Estimates, from a fitted model

For each compound: ML-estimated fusion temperature [K]; ML-estimated highest phonon frequency [cm⁻¹]
AlGa3 = 410, 290
KCSO (R3m) = 600, 1700
Al2HgO4 (Pnma) = 1600, 790
K3Ta2Br9 = 850, 250
In3Bi2Se2 = 680, 170
Cs3PrI6 = 950, 130
AuZr = 1900, 180
Ni4Bi3 (I-43d) = 1000, 220
K3LaCl6 = 940, 250
Gd2Cr2Fe2SO8 = 1800, 720
NaB9PbO15 = 1100, 1600
TeCl2 = 480, 310
LiP3 = 930, 550
As3Mg2Se2 = 1200, 320
SiO = 1100, 870
Er0.1K0.9C10 = 2000, 1600
B0.1Ga0.9As = 1300, 500
NiCu4 (I4/mmm) = 1200, 260
NaH4F5 = 310, 2200
ScLa = 1300, 170
Nd3InFeS7 = 1600, 370
SbF5 = 370, 750
LaZn3 = 1200, 190
AuI3 = 500, 180